Provenance: each value below was estimated by a machine-learned model emulating the named method, and none was calculated or measured. Some random noise has been added.

Evaluating the binding energy (positive if they attract) (between neutral defects) for a H dopant on a N site adjacent to Ni in an interstitial position ($\mathrm{H_{N}}$–$\mathrm{Ni_{i}}$) in wurtzite aluminum nitride (P6$_3$mc, #186) with ML-estimated HSE06 gives 4.73 eV.
For the complex binding energy (neutral pair from neutral constituents, positive = bound) for the complex formed by the B interstitial and the O vacancy in antiferrodistortive strontium titanium oxide, the ML-estimated HSE06 value is about -0.4 eV.
Applied to a tantalum–manganese defect pair (Ta_i–Mn_i) in zinc-blende GaP, ML-estimated HSE06 gives the binding energy (neutral pair from neutral constituents, positive = bound) as 1.56 eV.
Property: segregation energy (energy change on moving the dopant from inside the semiconductor to its most stable interface site); system: the H interstitial at the junction of MgPd and Si (111) (remark: an idealized interface); ML-estimated r2SCAN value: -1.2 eV.
ML-estimated HSE06 predicts the binding energy (positive if they attract) (between neutral defects) for the complex formed by tellurium substituting for arsenic and zinc substituting for gallium in GaAs (gallium monoarsenide) to be about 1.8 eV.
System: an extra O atom between lattice sites at the interface that Si (111) forms with Yb₃Ge₅ (remark: an idealized interface); functional: ML-estimated r2SCAN; segregation energy (dopant energy at the best interface site minus that inside the semiconductor): -1.76 eV.
In the ML-estimated HSE06 description of the Mo_i-Al_Si complex in Si, the binding energy (positive if they attract) (between neutral defects) is 1.5 eV.
With exchange and correlation described by ML-estimated r2SCAN, the work of separation for a layer of Rh (111) on a substrate of ThO₂ (111) (fluorite structure) with S at an areal density of 9.2 nm^-2 sandwiched between them (remark: not checked against measurements) is 0.2 J m⁻².
Going by ML-estimated r²SCAN+rVV10, the work of separation (relaxed separated slabs minus the joined interface, per unit area, with the impurity on its preferred side) for the interface between K (110) and TiSi (001) (FeB structure) containing 9.9e14 atoms/cm² of B (remark: this method has passed no lab check, and failed one on pairs that react) should be about 1.39 J m⁻².
Within ML-estimated HSE06, the binding energy (positive if they attract) (between neutral defects) for Ru on Si's site next to interstitial Ta in HfSiO4 (I41/amd) comes to 7.89 eV.
Evaluating the work of separation after relaxation for an interface holding 11.4 C atoms per square nanometre between Ru (0001) and LiTaO₃ (101̄0) (lithium niobate structure) (remark: this method failed a lab check: a work of adhesion's change between two substrates) with ML-estimated r²SCAN+rVV10 gives 1.69 J m⁻².
This section concerns Zr on In's site next to interstitial Ti in zinc-blende InP (F-43m), whose binding energy of the complex (neutral pair from neutral constituents, energy cost of separating the pair) in ML-estimated HSE06 is 0.9 eV.
